CdSi₁₀O₂H₈I₂ [Cmmm] by ML-r2SCAN+rVV10 -> CBM effective mass 0.65 m_e
monolayer phosphorene on HfN(100) by ML-r2SCAN+rVV10 -> Wad (unrelaxed) 1.82 J/m2
β-Al₁.₂₅In₀.₅Ga₀.₂₅O₃/β-(Al₀.₂₅Ga₀.₇₅)₂O₃ interface grown on β-AlGaO₃(001) by an ML model of a dielectric-dependent hybrid + SOC (remark: this method failed a lab check) -> VBO (β-Al₁.₂₅In₀.₅Ga₀.₂₅O₃ relative to β-Al₀.₅Ga₁.₅O₃) -0.01 eV
K₂MgZrSe₄ [P2/m] by ML-HSE06 -> predicted energy gap 1.44 eV
ZnAl₂SnN₄ [I4̄2m], neutral vacancy on the zinc sublattice, Zn-rich by ML-r2SCAN -> formation energy 5.54 eV
Ti₈Sn₇Au₆O₃₃ [Pc], Au/Sn site exchange, charge: 0 by ML-r2SCAN -> site-exchange energy for two neighboring atoms 2.01 eV
La5Pr5U2Be6N6 [I4mm], (110) surface by ML-r2SCAN -> E_vac − EF 2.63 eV
Na3Co2O8 [P-1] by ML-HSE06 -> predicted energy gap 1.79 eV
Na2Li8O5 [I4/mmm], O vacancy by ML-HSE06 (remark: further charges may be stable) -> trap level Et − Ev (+1/0) 3.53 eV
La₃Mo₄Pt₃Pb₃W₂ (112̄1) [P6̄2m] by ML-RPBE -> *CH₃ adsorption energy ΔE from RPBE 0.29 eV
olivine-type Mg₂SiSe₄, vacancy on the selenium sublattice by ML-DD-RSH-CAM (remark: further charges may be stable) -> trap level Et − Ev (+1/0) 1.57 eV
Ni₅(AsO₄)₃F [P6₃/m] by ML-r2SCAN -> bulk modulus B0 128 GPa
Sr₄NbNi₃As₆Pd₂ [P3̄m1] by ML-HSE06 -> predicted energy gap 0.00 eV
Y₂Ir₂In (201) [P4/mbm] by ML-r2SCAN -> E_vac − EF 3.62 eV
Sr₃AlAs₃ [Cmce] by ML-r2SCAN and r2SCAN+rVV10 -> static εr 15.7
KPaVO₅ [C2/c] by ML-HSE06 -> predicted energy gap 2.10 eV
BaCdPF [P4/nmm] by ML-HSEsol -> optical dielectric constant 6.25
SrPdIr₂Si [Imm2] by ML-r2SCAN -> ΔEf -0.64 eV per atom
Ge14H20SrS2 [Fdd2] by ML-r2SCAN+rVV10 -> predicted energy gap 2.69 eV
amorphous Y0.6Hf0.4O1.7 on 4H-SiC by ML-r2SCAN with hybrid band edges (remark: a learned potential made the glass; this method failed a lab check) -> CBO (Y₀.₆Hf₀.₄O₁.₇ relative to 4H-SiC) 0.36 eV
Ce₄Al₅Zn₂Ga₂Co₅ (112̄0) [R3] by ML-r2SCAN -> specific surface energy 1.41 J/m2
ordered ErGe₀.₅Si₀.₅ [Amm2] by ML-r2SCAN -> ΔEf -0.93 eV per atom
amorphous Si69Ta31 oxynitride with 35% N by ML-HSE06 (remark: a learned potential made the glass) -> predicted energy gap including band tails 3.28 eV
ZrRe₂Al [Fm3̄m] by ML-r2SCAN -> bulk modulus B0 211 GPa